ML-DFT-HSE06 predicts that a substitutional tin impurity at the indium site in AgCuInGaTe4 [I-4, #82] (remark: further charges may be stable) has a (+/0) donor level above the valence band of 0.73 eV. ML-DD-RSH-CAM gives a substitutional germanium impurity at the arsenic site in KAsF6 (potassium hexafluoroarsenate(V)) [R-3m, #166] (remark: further charges may be stable) a (+/0) donor level above the valence band of 3.42 eV.